According to ML-r2SCAN meta-GGA, the (001) surface of HfAu3 in Pmmn, orthorhombic has an electron work function of 4.64 eV.